Predictions of a model fitted to DFT for known or invented materials (not first-principles results).

Calculations on Ti4GeBiN2 (P-6m2) with ML-r²SCAN yield an energy of formation of -1.1 eV per atom.

With ML-HSE, we obtain for a (001)-oriented Al2MoO6 surface (Pnnm) (from the bulk band edges) an ionization potential of 8.9 eV.

Calculations on a neutral Ga vacancy in CaGa12O19 (P63/mmc) (Ga-rich) with ML-r²SCAN yield a defect formation energy of 8.3 eV.

Calculations on CdMn2WO6 (R3) with ML-r2SCAN+U yield a hole mass of 4 m_e.